Estimated by a model fitted to DFT

Calculations on the Ge_W-V_W pair in bcc W with ML-estimated r2SCAN yield a migration barrier of 2.16 eV.

With ML-HSE06, we obtain for Sn in interstitial configuration carrying total charge +4 in zinc-blende AlAs a diffusion barrier of 2.18 eV.

With ML-predicted HSE06, we obtain for an iron atom at an interstitial site beside chlorine on the oxygen site in β-Ga2O3 (remark: shallow levels aren't counted) a +3/+2 level, VBM-referenced of 1.71 eV.

With ML-predicted HSE06, we obtain for Cd on La's site next to Zr on La's site in hexagonal La2O3 [P-3m1] (remark: shallow levels aren't counted) a location of ε(-2/-4) above the valence band edge of 5.1 eV.

With ML-predicted r2SCAN, we obtain for K(i)^+1 in SnO2 [P42/mnm] (rutile) a migration barrier of 0.37 eV.

Calculations on one S atom in place of a host As atom and the Cu_i defect side by side in CuAu-I ordered InGaAs2 [P-4m2] (an ordered alloy) with ML-HSE06 yield a binding energy (positive if they attract) (S_As(+1) + Cu_i(+1) + 2 e⁻ → S_As–Cu_i(0)) of -0.17 eV.

With ML-estimated HSE06, we obtain for Cu(Si) diffusing via V(Si) in charge state -1 in SiC [F-43m] (3C) a diffusion barrier of 4.45 eV.

With ML-estimated HSE06, we obtain for an empty Hf lattice site next to P on the O sublattice in monoclinic HfO2 a binding energy (Fermi level at the conduction band's bottom) of 0.11 eV.

With ML-estimated r2SCAN, we obtain for mobile interstitial Ge with charge +2 in ZrO2 (tetragonal) an energy barrier for diffusion (excluding formation) of 1.89 eV.

Calculations on migration of interstitial Se in InGaZnO4 [P2/m] (ordered crystalline, charge +6) with ML-estimated r2SCAN yield a diffusion barrier of 2.27 eV.

Calculations on the nearest-neighbour configuration of Ag occupying one Mo site and the Ta-on-Mo substitution in 2H-MoS2 [P63/mmc] with ML-predicted HSE06 yield a binding energy associated with Ag_Mo(-2) + Ta_Mo(-1) → Ag_Mo–Ta_Mo(-3) of -0.69 eV.

Calculations on Li_Al bound to a nearest-neighbour Al vacancy, q = -5 in AlN (wurtzite) with ML-HSE06 yield a migration barrier of 2.2 eV.